Within ML-r²SCAN with HSE06 band edges, the Re$_{Pd}$ defect in PdZrO$_{3}$ (space group P2$_{1}$) (remark: further charges may be stable) is found to have an ε(+/0) − E$_{v}$ of 1.7 eV. Within ML-r2SCAN meta-GGA, CdTe(001) with a La$_{2}$Sn$_{5}$ overlayer is found to have an interfacial energy of -0.4 J m⁻². Within an ML model of the study of a defect (r²SCAN, against HSE06's band edges, with one trapped carrier's self-interaction removed), the Cl$_{S}$ defect in Ca$_{3}$PbS$_{4}$ (space group I-43m) (remark: further charges may be stable) is found to have a defect formation energy at mid-gap under the most favorable growth conditions of 0.3 eV. a WV/a-ZrO$_{2}$ gate stack was studied in ML-r2SCAN meta-GGA (remark: a learned potential made the glass), where its work of separation W$_{sep}$ without relaxation equals 3.5 J m⁻². Within ML-r²SCAN+rVV10, bilayer TaC4O4F(Na2O)2 (remark: this method failed a lab check) is found to have a work of separation W$_{sep}$ of 0.34 J m⁻². ordered Mg$_{0.25}$Zn$_{0.75}$S (space group I-42m) was studied in ML-r2SCAN meta-GGA, where its average lattice thermal conductivity κ$_{L}$ at 300 K without isotope scattering (Boltzmann transport equation, r2SCAN) equals 19 W/(m·K). yttrium in silver at 650 K was studied in ML-r2SCAN meta-GGA, where its Gibbs free energy of grain boundary segregation equals -0.4 eV. Within ML-r2SCAN meta-GGA, Ca$_{4}$CuP (space group P4/mcc) is found to have an electrical resistivity at 300 K of 38 μΩ cm. monolayer PtSe2 on NiSi2(111) was studied in ML-r²SCAN+rVV10 with HSE06 band edges (remark: this method failed a lab check), where its E$_{c}$ − E$_{F}$ at the interface equals 0.8 eV. Within ML-r²SCAN+rVV10 with HSE06 band edges, monolayer Bi2Te3 on Ir(110) (remark: this method failed a lab check) is found to have an E$_{c}$ − E$_{F}$ at the interface of -0.5 eV. The (011) surface of Y$_{3}$NbO$_{7}$ (space group C222$_{1}$) was studied in ML-r2SCAN meta-GGA, where its specific surface energy equals 1.0 J m⁻². Within ML-r2SCAN meta-GGA, ErAsO$_{4}$ (space group I4$_{1}$/amd) is found to have a shear modulus of elasticity of 64 GPa. HfSnMoTe6 (space group P3) was studied in ML-r²SCAN+rVV10, where its shear modulus of elasticity equals 17 GPa. CaCu$_{2}$S$_{2}$ (space group I4$_{1}$/amd) was studied in ML-r2SCAN meta-GGA, where its formation enthalpy equals -1.0 eV/atom. Within ML-r2SCAN meta-GGA, TaPa$_{4}$Au (space group F-43m) is found to have a ħω_p of 2.6 eV. a film of cubic ScSb(100) on rhombohedral CaCN$_{2}$(11-20), coincidence cell 2 was studied in ML-r²SCAN+rVV10 with HSE06 band edges (remark: this method failed a lab check), where its E$_{c}$ − E$_{F}$ at the interface equals 2.2 eV.